| Crystal | Symmetry | Case | Theory | Remark | Donor level (+/0) above Ev [eV] |
|---|---|---|---|---|---|
| Ga5As3S3 | Pmm2 | S-on-Ga antisite defect (SGa) | ML-r²SCAN with HSE06 band edges | further charges may be stable | 0.47 |
| HfMgN2 | I4_1/amd | O at the N position (ON) | ML-HSE | further charges may be stable | 1.77 |
| AgLaSe2 | P2_12_12_1 | La-on-Ag antisite defect (LaAg) | ML-HSE | further charges may be stable | 1.84 |
| Nb2O5 | C2/m | F at the O position (FO) | ML-HSE | further charges may be stable | 3.50 |
| TaRhSr4O8 | Cmmm | H interstitial (H_i) | ML-HSE | further charges may be stable | 2.46 |
| InGeSe | R-3m | F at the Se position (FSe) | ML-HSE | further charges may be stable | 0.67 |
| PdF4 | Fdd2 | interstitial Pd (Pd_i) | ML-HSE | further charges may be stable | 2.03 |
| SrO | Fm-3m | F at the O position (FO) | ML-HSE | further charges may be stable | 4.84 |
| ZrMg2O4 | Fd-3m | vacant O site (VO) | ML-HSE | further charges may be stable | 4.00 |
| Tl3BSe3 | P21/m | Ba on Tl's site | ML-HSE | further charges may be stable | 1.22 |
| Mo5Bi14O36 | C2 | H interstitial (H_i) | ML-DD-RSH-CAM | further charges may be stable | 3.19 |
| CdGeP2 | I-42d | Fe at the Ge position (FeGe) | ML-r²SCAN with HSE06 band edges | further charges may be stable | 0.15 |
| Al3YN4 | Pm | vacant N site (VN) | ML-DD-RSH-CAM | further charges may be stable | 3.33 |
| kieserite (MgSO4·H2O) | - | Mn at the Mg position (MnMg) | ML-r²SCAN with HSE06 band edges | further charges may be stable | 2.24 |
| β-Mg3Sb2 | - | vacant Sb site (VSb) | ML-HSE | further charges may be stable | 1.40 |
| Sr3K4H10 | Cmce | interstitial Sr (Sr_i) | ML-HSE | further charges may be stable | 3.52 |
| Y2Ge2O7 | Fd-3m | Zr at the Y position (ZrY) | ML-DD-RSH-CAM | further charges may be stable | 5.64 |
| BaCO3 | Pnma | F at the O position (FO) | ML-HSE | further charges may be stable | 3.46 |
| B4Ba2Br13 | P21/c, No. 14 | substitutional As on the Br site | ML-HSE | further charges may be stable | 1.17 |
| AlSrB3O7 | Cmme | interstitial O (O_i) | ML-r²SCAN with HSE06 band edges | further charges may be stable | 1.03 |
| MoBaO4 | I4_1/a | Nb at the Mo position (NbMo) | ML-DD-RSH-CAM | further charges may be stable | 2.60 |
| ordered Sn0.25Ge0.75O2 | Immm | Cl at the O position (ClO) | ML-r²SCAN with HSE06 band edges | further charges may be stable | 3.24 |
| MgAg2GeO4 | I-4 | Al at the Mg position (AlMg) | ML-r²SCAN with HSE06 band edges | further charges may be stable | 1.95 |
| cubic antiperovskite BiSr3N | - | Bi-on-N antisite defect (BiN) | ML-HSE | further charges may be stable | 0.14 |
| TcKO4 | P2_1/c | vanadium at the Tc position | ML-DD-RSH-CAM | further charges may be stable | 4.02 |
| Pa3Rh3Sb4 | I-43d | C on Sb's site | ML-DD-RSH-CAM | further charges may be stable | 0.26 |
| IrRhTi2As2 | Pm | O at the As position (OAs) | ML-HSE | further charges may be stable | 0.27 |
| RbAgZrS3 | P21/m | S on Rb's site | ML-r²SCAN with HSE06 band edges | further charges may be stable | 0.37 |
| Ba2V2O7 | C2/m | interstitial H | ML-HSE | further charges may be stable | 3.25 |
| BeCa4Se5 | I-4 | Hf at the Ca position (HfCa) | ML-r²SCAN+rVV10 with HSE06 band edges | further charges may be stable | 2.72 |
| Ca2NbMoO6 | P21/c | Mo on Nb's site | ML-r²SCAN with HSE06 band edges | further charges may be stable | 0.69 |
| UNa4O5 | I4/m | Mg at the Na position (MgNa) | ML-r²SCAN with HSE06 band edges | further charges may be stable | 3.02 |